Surrogate-model predictions

Formula	Method	Remark	Work of separation [J/m2]
KNO3 (11-20) [R3m] grown on Sr2Si (010) [Pnma]	surrogate r2SCAN+rVV10	-	0.9
TaB (111) [Cmcm] grown on BaSiO3 (001) [P212121]	surrogate r2SCAN+rVV10	this method failed a lab check: work of separation	1
PtCoO2 (11−20) covered by NiAl (110)	surrogate r2SCAN+rVV10	this method has passed no lab check, and failed one on pairs that react	2.8
Au (111) [Fm-3m] grown on SrPd2 (110) [Fd-3m]	surrogate r2SCAN+rVV10	-	2.4
Fm-3m PaN(111) on R-3m KErS2(0001)	surrogate r2SCAN+rVV10	this method failed a lab check: work of separation	0.4
Ru5Si3 (100) [Pbam] grown on ZrSiSe (001) [P4/nmm]	surrogate r2SCAN+rVV10	-	1.6
Ta5N6 (0001) [P63/mcm] grown on W (110) [Im-3m]	surrogate r2SCAN+rVV10	-	3
MgB2 (10−11) covered by Ce (001)	surrogate r2SCAN+rVV10	this method has passed no lab check, and failed one on pairs that react	2.7
Sr-terminated SrZrO3 (010) covered by Sc (0001)	surrogate r2SCAN+rVV10	this method failed a lab check: a work of adhesion's change between two substrates	1.4
NbRh3 (110) [Pm-3m] grown on HoTl (100) [Pm-3m]	surrogate r2SCAN+rVV10	-	4.6
Tc (10-10) [P63/mmc] grown on InBr (010) [Cmcm]	surrogate r2SCAN+rVV10	this method failed a lab check: work of separation	1.5
CoPt (001) [P4/mmm] grown on GeSe (100) [Pnma]	surrogate r2SCAN+rVV10	this method failed a lab check: work of separation	2.5
CaSb2O6 (10-12) [P-31m] grown on KF (100) [Fm-3m]	surrogate r2SCAN+rVV10	-	0.7
C54-structured TiSi2 (111) covered by Ag (001)	surrogate r2SCAN+rVV10	this method has passed no lab check, and failed one on pairs that react	1.8
TiSi2 (111) [Fddd] grown on Co (110) [Fm-3m]	surrogate r2SCAN+rVV10	-	3.9
Zr5Si3 (10-10) [P63/mcm] grown on VIr3 (100) [Pm-3m]	surrogate r2SCAN+rVV10	-	5.7
LaB6 (111) covered by W (110)	surrogate r2SCAN+rVV10	this method has passed no lab check, and failed one on pairs that react	3.4
PdAs2 (111) [Pa-3] grown on V2AlC (0001) [P63/mmc]	surrogate r2SCAN+rVV10	-	3.8
Cr2AlC (0001) [P63/mmc] grown on KNiF3 (100) [Pm-3m]	surrogate r2SCAN+rVV10	this method failed a lab check: work of separation	1
NdHg (111) [Pm-3m] grown on PbO (100) [Pbcm]	surrogate r2SCAN+rVV10	this method failed a lab check: work of separation	0.9
ZnV2O6 (201) [C2/m] grown on RuSb2 (110) [Pnnm]	surrogate r2SCAN+rVV10	-	0.6
CuRhO2 (10-11) [R-3m] grown on SnSe (111) [Cmcm]	surrogate r2SCAN+rVV10	-	1.4
NdSe (100) [Fm-3m] grown on Ba2ZrO4 (001) [I4/mmm]	surrogate r2SCAN+rVV10	this method failed a lab check: work of separation	1.3
YbIn (100) [Pm-3m] grown on Na3OCl (110) [Pm-3m]	surrogate r2SCAN+rVV10	this method failed a lab check: work of separation	0.9
YZn (110) [Pm-3m] grown on CoGa (111) [Pm-3m]	surrogate r2SCAN+rVV10	-	3.7
Rh (111) [Fm-3m] grown on Mg2Si (110) [Fm-3m]	surrogate r2SCAN+rVV10	this method failed a lab check: work of separation	3.4
AgCoO2 (10-10) [P63/mmc] grown on Ba3MgNb2O9 (10-12) [P-3m1]	surrogate r2SCAN+rVV10	-	1.3
I41md TaP(101) on Pmn21 WTe2(001)	surrogate r2SCAN+rVV10	-	0.7
Nb2Se (100) [C2/m] grown on Co2MnSi (110) [Fm-3m]	surrogate r2SCAN+rVV10	-	2.5
ZrAl3 (101) [I4/mmm] grown on TiAl (001) [P4/mmm]	surrogate r2SCAN+rVV10	-	3.6
WC (11-20) [P-6m2] grown on NiSi (001) [Pnma]	surrogate r2SCAN+rVV10	-	4.6
Ti5Te4 (110) [I4/m] grown on IrF3 (10-14) [R-3c]	surrogate r2SCAN+rVV10	this method failed a lab check: work of separation	2.2